Values estimated by a neural network for real and hypothetical materials (not first-principles results).

Calculations on neutral v_Mg in MgTaO3 (space group I-4m2, No. 119) with ML-r2SCAN yield a change of the net moment by a vacancy of 0.009 μB.